Estimated by a model fitted to DFT

[surrogate r2SCAN+rVV10] titanium diboride (0001) deposited on YNi₂ (111): work of interfacial separation = 5.46 J m⁻²
[surrogate r2SCAN+rVV10] bismuth iridate (111) deposited on Bi₃Se₄ (0001): work of interfacial separation = 1.25 J m⁻²
[surrogate r2SCAN+rVV10] Pd(001) on HfO2(101) (tetragonal zirconia structure) (remark: this method failed a lab check: a work of adhesion's change between two substrates): work of separation (WoS) = 1.36 J m⁻²
[surrogate r2SCAN+rVV10] ruthenium (10-10) deposited on hexagonal molybdenum disulfide (0001) (remark: this method failed a lab check: work of separation): work of interfacial separation = 1.75 J m⁻²
[surrogate r2SCAN+rVV10] hafnium monosilicide (001) deposited on gadolinium niobate (010) (remark: this method failed a lab check: work of separation): work of interfacial separation = 1.28 J m⁻²
[surrogate r2SCAN+rVV10] Fd-3m YPt2(100) on Fm-3m Rh(110): work of interfacial separation = 4.29 J m⁻²
[surrogate r2SCAN+rVV10] platinum digermanide (110) deposited on titanium disilicide (010) (Fddd): work of interfacial separation = 2.13 J m⁻²
[surrogate r2SCAN+rVV10] Pm-3m HoHg(100) on Fm-3m AcH2(111): work of interfacial separation = 1.77 J m⁻²
[surrogate r2SCAN+rVV10] LaCu₂ (0001) deposited on gadolinium antimonide (100): work of interfacial separation = 1.87 J m⁻²
[surrogate r2SCAN+rVV10] lanthanum nitride (100) deposited on rubidium sulfide (110): work of interfacial separation = 0.45 J m⁻²
[surrogate r2SCAN+rVV10] rock-salt niobium nitride (100) deposited on V₃B₄ (110): work of interfacial separation = 3.97 J m⁻²
[surrogate r2SCAN+rVV10] tantalum diantimonide (20-1) deposited on magnesium iodide (0001) (remark: this method failed a lab check: work of separation): work of interfacial separation = 0.18 J m⁻²
[surrogate r2SCAN+rVV10] titanium monoselenide (10-10) deposited on RbSmO₂ (10-11) (remark: this method failed a lab check: work of separation): work of interfacial separation = 0.46 J m⁻²
[surrogate r2SCAN+rVV10] indium monotelluride (110) deposited on NaScO₂ (10-14) (remark: this method failed a lab check: work of separation): work of interfacial separation = 0.4 J m⁻²
[surrogate r2SCAN+rVV10] barium selenide (100) deposited on monoclinic bismuth vanadate (010): work of interfacial separation = 0.57 J m⁻²
[surrogate r2SCAN+rVV10] Pd₃Sn (100) deposited on HfPdSn (100) (remark: this method failed a lab check: work of separation): work of interfacial separation = 3.61 J m⁻²
[surrogate r2SCAN+rVV10] calcium bromide (010) deposited on SnF₃ (100): work of interfacial separation = 0.44 J m⁻²
[surrogate r2SCAN+rVV10] FeCo (110) deposited on Sr₃GeO (100) (remark: this method failed a lab check: work of separation): work of interfacial separation = 1.29 J m⁻²
[surrogate r2SCAN+rVV10] P-3m1 Hf2N2S(0001) on Fm-3m Li2O(111): work of interfacial separation = 0.43 J m⁻²
[surrogate r2SCAN+rVV10] nickel (111) deposited on zirconium disilicide (021): work of interfacial separation = 3.65 J m⁻²
[surrogate r2SCAN+rVV10] P63/mmc Cr2AlC(10-10) on Pnma MgB4(001) (remark: this method failed a lab check: work of separation): work of interfacial separation = 2.05 J m⁻²
[surrogate r2SCAN+rVV10] molybdenum monoboride (001) deposited on lead sulfide (100) (remark: this method failed a lab check: work of separation): work of interfacial separation = 1.35 J m⁻²
[surrogate r2SCAN+rVV10] niobium monoboride (111) deposited on cubic tantalum nitride (100): work of interfacial separation = 3.43 J m⁻²
[surrogate r2SCAN+rVV10] Fm-3m Ag(110) on P63mc CdS(10-10) (remark: this method failed a lab check: work of separation): work of interfacial separation = 1.01 J m⁻²
[surrogate r2SCAN+rVV10] nickel(II) sulfide (11-20) deposited on VTc (111): work of interfacial separation = 3.34 J m⁻²
[surrogate r2SCAN+rVV10] MgPd (100) deposited on Cu₂MgSiS₄ (010) (remark: this method failed a lab check: work of separation): work of interfacial separation = 1.21 J m⁻²
[surrogate r2SCAN+rVV10] sodium nitrate (11-20) deposited on silver selenate (001): work of interfacial separation = 0.52 J m⁻²
[surrogate r2SCAN+rVV10] Pm-3m LuPd(111) on P63/mmc Re(0001): work of interfacial separation = 3.34 J m⁻²
[surrogate r2SCAN+rVV10] PtTe (0001) deposited on cobalt monoboride (001): work of interfacial separation = 1.64 J m⁻²
[surrogate r2SCAN+rVV10] magnesium (0001)/α-MoB-structured molybdenum monoboride (110) stack (remark: this method has passed no lab check, and failed one on pairs that react): work of separation (WoS) = 2.52 J m⁻²
[surrogate r2SCAN+rVV10] gold (111)/M′-fergusonite-structured yttrium tantalate (−111) stack (remark: this method failed a lab check: a work of adhesion's change between two substrates): work of separation (WoS) = 0.58 J m⁻²
[surrogate r2SCAN+rVV10] lead (001)/CuAl2-structured ditantalum boride (101) stack (remark: this method has passed no lab check, and failed one on pairs that react): work of separation (WoS) = 2.22 J m⁻²